compound & symmetry & system & method & remark & result \\
\hline
Al₃In₃Ga₆Sn₂ & P-3m1, no. 164 & - & ML-DFT-r2SCAN & - & cohesion energy 2.83 eV per atom \\
Rh₂TiIn & Fm-3m, no. 225 & neutral point defect V(Ti), Ti-rich regime & ML-DFT-r2SCAN & - & formation energy before relaxation 2.45 eV \\
LuNbO₄ & C2/c, no. 15 & T/K = 300 & ML-DFT-r2SCAN & - & frequency at 90% cumulative lattice thermal conductivity 314 cm-1 \\
amorphous Y70Ta30 oxide & - & - & ML-r2SCAN+rVV10 & a learned potential made the glass & average bond length 2.220 Å \\
LaY₇Ag₁₆P₈Se₃₂ & P3m1, no. 156 & - & ML-DFT-HSE06 & - & predicted smallest direct gap 1.74 eV \\
La₂PtAuGa₄ & Amm2, no. 38 & - & ML-DFT-r2SCAN & probably metallic, and in good metals electrons carry most of the heat & theoretical minimum κ_L 0.594 W m-1 K-1 \\
Ba₂CuCrO₆ & I4/mmm, no. 139 & - & ML-r2SCAN and HSE06 & - & total IR intensity 10812 km/mol \\
trigonal HfS₂ (0001)/orthorhombic P (010) heterojunction, coincidence cell 2 & - & - & ML-r2SCAN+rVV10 with HSE06 band edges & - & conduction band lineup (film measured from the substrate) -0.33 eV \\
ZrNiAl₃ & P2₁/m, no. 11 & - & ML-DFT-r2SCAN & - & ε_2 at 0.5 eV excluding the intraband (Drude) term 48 \\
C₉H₅ClO₂ & I4mm, no. 107 & - & ML-DFT-r2SCAN & - & r2SCAN band gap without spin-orbit coupling 2.89 eV \\
Sr₃CoSbO₆ & C2/c, no. 15 & - & ML-r2SCAN+U and HSE06 & - & frequency of the strongest IR mode 432 cm-1 \\
CoNi₄Zn₂Si₈ & C2/m, no. 12 & - & ML-DFT-r2SCAN & - & bare Drude plasma energy 5.09 eV \\
BTeCl & Pnnm, no. 58 & point defect Te(Cl), under the most favorable growth conditions for the defect & ML-r2SCAN+rVV10 with HSE06 band edges & further charges may be stable & defect formation energy at the valence band maximum (q = -1) 2.84 eV \\
ScRh₄ & Imma, no. 74 & - & ML-DFT-r2SCAN & - & σ_abs/V for a small spherical nanoparticle in water at λ = 700–1350 nm 2.68 μm²/μm³ \\
Ba₃SrSb₂O & I4/mmm, no. 139 & - & ML-r2SCAN+rVV10 & - & band gap pressure coefficient -45 meV/GPa \\
KUF₆ & P4₂/mcm, no. 132 & - & ML-r2SCAN+U shifted to the HSE06 gap & - & direct absorption edge (α = 10 μm⁻¹) 6.66 eV \\